A fitted model's guesses for materials that may not exist (not calculations)

Task: estimate the ML-r²SCAN+rVV10 result for tetragonal Cu2MoS4 in I-42m, #121.
Answer: average electron effective mass 1.45 m₀

Q: What does ML-r²SCAN+rVV10 give for O21H14La4 in P-1?
A: The average electron effective mass is 15.5 m₀.

Q: What does ML-r²SCAN give for KTiVCl6 in P2/c?
A: The average electron effective mass is 13.0 m₀.

Q: What does ML-r²SCAN+rVV10 give for monoclinic La2HgS4 in C2/m, #12?
A: The average electron effective mass is 0.97 m₀.

Q: What does ML-r²SCAN+U give for triclinic LaGd3(BO3)4 in P1, #1?
A: The average electron effective mass is 31 m₀.

Q: What does ML-r²SCAN give for tetragonal Sr4NbGeNO7 in I-4, #82?
A: The average electron effective mass is 1.81 m₀.

Q: What does ML-r²SCAN+rVV10 give for orthorhombic C10H10BiN11 in Cmc21, #36?
A: The average electron effective mass is 5.3 m₀.

Task: estimate the ML-r²SCAN result for Ca2AlSbS5 in Cmc21.
Answer: average electron effective mass 0.70 m₀

Task: estimate the ML-r²SCAN+rVV10 result for cubic Cs3BSe3 in F-43m, #216.
Answer: average electron effective mass 1.43 m₀

Q: What does ML-r²SCAN+rVV10 give for C12H14Cl2N2 in Pnnm?
A: The average electron effective mass is 4.0 m₀.

Q: What does ML-r²SCAN give for tetragonal KScCu2O4 in P4/mmm, #123?
A: The average electron effective mass is 1.02 m₀.

Task: estimate the ML-r²SCAN+U result for tetragonal Li2NiZrO4 in I-4m2, #119.
Answer: average electron effective mass 0.77 m₀

Q: What does ML-r²SCAN+rVV10 give for rhombohedral K3PaCl7 in R3, #146?
A: The average electron effective mass is 21.2 m₀.

Q: What does ML-r²SCAN+rVV10 give for trigonal Ba2HOF in P3m1, #156?
A: The average electron effective mass is 1.07 m₀.

Task: estimate the ML-r²SCAN result for tetragonal CsBC4N4 in I41/a, #88.
Answer: average electron effective mass 11.2 m₀

Task: estimate the ML-r²SCAN result for triclinic Cs2Li2CdNiF8 in P-1, #2.
Answer: average electron effective mass 1.85 m₀

Task: estimate the ML-r²SCAN+U result for monoclinic GaFe2Bi3O9 in P21, #4.
Answer: average electron effective mass 6.8 m₀

Task: estimate the ML-r²SCAN result for monoclinic SnAs2O6 in Cc, #9.
Answer: average electron effective mass 0.85 m₀

Task: estimate the ML-r²SCAN result for orthorhombic Y2NpO4 in Pbam, #55.
Answer: average electron effective mass 1.04 m₀

Task: estimate the ML-r²SCAN+rVV10 result for rhombohedral RbHoTe2 in R-3m, #166.
Answer: average electron effective mass 0.46 m₀

Task: estimate the ML-r²SCAN result for tetragonal BeZnSiO4 in I-42d, #122.
Answer: average electron effective mass 0.44 m₀

Q: What does ML-r²SCAN+rVV10 give for Hf9H28C17N10 in Cc?
A: The average electron effective mass is 4.9 m₀.

Q: What does ML-r²SCAN give for cubic AgSrP3Se9 in P-43m, #215?
A: The average electron effective mass is 1.19 m₀.

Task: estimate the ML-r²SCAN+rVV10 result for RhIBr2 in C2/m.
Answer: average electron effective mass 1.29 m₀

Q: What does ML-r²SCAN+rVV10 give for Sn5P12S5 in P21?
A: The average electron effective mass is 0.71 m₀.

Q: What does ML-r²SCAN give for GdScWO6 in P321?
A: The average electron effective mass is 3.1 m₀.

Task: estimate the ML-r²SCAN+rVV10 result for monoclinic (FO)(MoO3Cl) in P21/c, #14.
Answer: average electron effective mass 3.4 m₀

Q: What does ML-r²SCAN+rVV10 give for Ca4As2Se in Fd-3m?
A: The average electron effective mass is 0.45 m₀.

Task: estimate the ML-r²SCAN+U+rVV10 result for monoclinic K2TlCeBr6 in P21/c, #14.
Answer: average electron effective mass 48 m₀

Task: estimate the ML-r²SCAN+U result for tetragonal Rb2SrPd2Se7 in I4/mmm, #139.
Answer: average electron effective mass 0.53 m₀

Q: What does ML-r²SCAN give for LiRuF5 in C2/c?
A: The average electron effective mass is 24.2 m₀.

Task: estimate the ML-r²SCAN+rVV10 result for monoclinic RbKNaBN2 in C2/m, #12.
Answer: average electron effective mass 0.45 m₀